A fitted model's guesses for known or invented materials (not calculations).

[ML-r2SCAN+rVV10 with HSE06 band edges] P4/mmm MnPd(001) on Fd-3m Ge(100) (remark: this method failed a lab check): n-SBH = 0.6 eV
[ML-DFT-r2SCAN] amorphous Al0.8B0.17Si0.03O0.61N0.61 (remark: a learned potential made the glass): static dielectric constant = 9
[ML-r2SCAN+rVV10 with HSE06 band edges] P63/mmc ZrNi3(10-10) on F-43m AlP(110) (remark: this method failed a lab check): n-SBH = 0.7 eV
[ML-DFT-r2SCAN] NbNiP (space group Pnma), neutral Nb vacancy, Nb-rich: ΔE_f = 2.0 eV
[ML-HSE06 with spin–orbit coupling] interface of GaSb with ZnMgTe (31.25% Zn) grown on AlSb(001) (remark: this method failed a lab check): conduction-band edge of Zn0.3125Mg0.6875Te above that of GaSb = 0.8 eV
[ML-r2SCAN+rVV10] tetragonal CoGa3 (111)/ε-GaSe (0001) interface (remark: this method failed a lab check): work of separation per unit area = 0.4 J/m2
[an ML model of a dielectric-dependent hybrid with spin–orbit coupling] interface of β-Ga2O3 with β-AlGaO3 grown on β-Al0.75In0.5Ga0.75O3(010) (remark: this method failed a lab check): valence-band edge of β-Ga2O3 above that of β-AlGaO3 = 0.0 eV
[ML-DFT-r2SCAN] TiRb2O3 (space group P-1), at 300 kelvin: isotopically pure lattice thermal conductivity = 1.2 W/mK
[ML-r2SCAN on a learned potential's paths] PrCuGe (space group P-6m2), Ge migration by the vacancy mechanism, path: the easiest: migration barrier = 1.8 eV
[ML-r2SCAN+U on a learned potential's paths] VTiTlO5 (space group Pna21), oxygen vacancy migration, ion charge: -2, path: the easiest: migration barrier = 0.5 eV
[ML-r2SCAN+rVV10] amorphous S67In33 (remark: a learned potential made the glass): density = 4.1 g/cc
[ML-r2SCAN+rVV10] amorphous Hf33H35N23O9 at 2.539 g/cm³ (remark: a learned potential made the glass): formation energy per atom = -1.5 eV atom⁻¹
[ML-r2SCAN+rVV10] Ba2RhEr2B (space group Fddd), (001) surface plane: E_vac − E_F = 2.6 eV
[ML-r2SCAN+rVV10] amorphous Cu52La48 oxide (remark: a learned potential made the glass): density = 6.1 g/cc
[ML-DFT-r2SCAN] Sn10CrTi4C5 (space group Cm): estimated VBM–CBM gap = 0.0 eV
[ML-r2SCAN+rVV10] TlLiBr4 (space group Pnma): modulus of rigidity = 6 GPa